Estimates, from a fitted model

compound | ML-estimated band gap [eV]
Ba1.9Mn0.1V2Te2O11 (space group P2_1/m) 2.50
Na6Si2S7 3.69
Ag2Ba(AuSe2)2 1.09
SnInNO4 2.77
CsVAgS3 1.12
Cs3Sb0.1Bi1.9Cl9 (space group Pnma) 3.04
Rb2SCl6 2.57
CeCo4P12 0.18
RbHSe0.5S0.5O4 5.72
Bi6Ba2H4Si13 0.61
Gd1.06Tb0.94O3 (space group Ia-3) 5.14
CdSe0.31S0.69 2.15
LaCsSe2 3.20
CsNd3Mg2O7 5.03
Rb2Na2Ga2Ag4S7 2.56
RbReS4 1.88
Yb2Ag10SnS10 1.40
TiSnS3 0.80
RbLuZnSe3 (space group Cmcm) 2.55
Tm2S2.99O0.01 2.83
AgEuInS3 2.03
InMo2HO8 (space group P-3m1) 3.84
Na2VI3O11 2.58
RhBr3 1.50
RbAg2SbS3 2.14
KSrPtO3F 2.37
CoH4S2O5 3.96
LiSn2N3 2.04
AgTiAsO5 2.71
Cu2CdGeS0.36Se3.64 (space group I-42m) 1.31
RbSn0.27Ge0.73Br3 2.34
Y2ZrS5 1.70